However they are worded, all statements below give machine-learned estimates of the named method's results, not calculations or measurements. Some random noise has been added.

Applied to an interstitial Na atom added to a cluster of three In substituted next to a vacancy in silicon-I, ML-HSE06 gives the interstitial binding energy (relative to the existing neutral cluster and a distant neutral interstitial, positive if bound) as about 1.0 eV.
When the (Hᵢ + Re_{Ge}) complex in zinc blende SiGe (an ordered alloy) is treated with ML-HSE06, the binding energy (positive if they attract) (between neutral defects) is 2.0 eV.
For a Cd(Si)-Se(Ge) pair in zinc-blende Si0.5Ge0.5 (an ordered alloy), the pairing energy for neutral defects (isolated defects minus complex) expected from ML-HSE06 is 2.57 eV.
Here the complex binding energy (neutral pair from neutral constituents, positive = bound) for Fe on Si's site next to Sn on Si's site in diamond cubic Si (Fd-3m) is given by ML-HSE06 as -0.1 eV.
Applied to Au on Ge's site next to B on Ge's site in zinc-blende SiGe (F-43m, an ordered alloy), ML-HSE06 gives the binding energy (positive if they attract) (between neutral defects) as 0.4 eV.
We consider a single Cu interstitial held at the dopant-decorated vacancy N3V in diamond-cubic Ge (Fd-3m), for which the ML-HSE06 incremental binding energy (separate cluster and interstitial minus the combined complex, all neutral) is about 2.54 eV.
Applied to the (Ni_Ge–Sb_Ge) defect complex in zinc blende Si0.5Ge0.5 (an ordered alloy), ML-HSE06 gives the pair binding energy (neutral defects, energy released on pairing) as 1.3 eV.
Going by ML-HSE06, the overall cluster binding energy (all species neutral, positive when more stable than the fully separated parts) for a single MgSb2V defect in Si should be 5.42 eV.
Using ML-HSE06, we find that the E_b (> 0 is attractive) for neutral defects for an interstitial Ru atom complexed with Mo on a lattice site (Ru(i)–Mo(Si)) in diamond cubic Si (Fd-3m) is 1.7 eV.
If you need the binding energy (positive if they attract) (between neutral defects) for the sulfur interstitial paired with substitutional phosphorus in diamond cubic silicon, ML-HSE06 gives about 0.60 eV.
For a system consisting of a monovacancy with one B and three Ge substituted in its first shell in silicon-I (remark: all defects neutral), the ML-HSE06 cumulative binding energy is about 2.14 eV.
Within ML-HSE06, the binding energy (positive if they attract) (between neutral defects) for the Mo(i)–Sr(Si) pair in Si (silicon) comes to about 2.36 eV.
Result for Zr incorporated on the Ge sublattice next to a Fe interstitial defect in zinc-blende Si0.5Ge0.5 (F-43m, chemically ordered alloy), ML-HSE06 level, Eb for neutral pair from neutral constituents (positive if bound): 1.7 eV.
Property: Eb (> 0 is attractive) for neutral defects; system: a vacancy of Ge next to interstitial vanadium in zinc-blende SiGe (F-43m, an ordered alloy); ML-HSE06 value: 2.8 eV.
For reference, the ML-HSE06 binding energy Eb for neutral pair from neutral constituents (positive if bound) for a defect pair of a B interstitial defect and substitutional Cu (B_i–Cu_Ge) in diamond-cubic Ge (Fd-3m, No. 227) is 2.86 eV.
For a Cr<sub>Si</sub>-Pd<sub>Si</sub> pair in diamond cubic silicon, we find the ML-HSE06 association energy for neutral defects (> 0 is attractive) to be 1.0 eV.
Estimated E_bind for neutral pair from neutral constituents (isolated defects minus complex) for a nearest-neighbor Re_{Ge}–Hf_{Ge} pair in diamond-cubic germanium (ML-HSE06): 0.8 eV.
The interstitial trapping energy that ML-HSE06 assigns to a vacancy decorated with four Te on adjacent substitutional sites in Si with a single Li interstitial attached (remark: all defects neutral) is 0.3 eV.
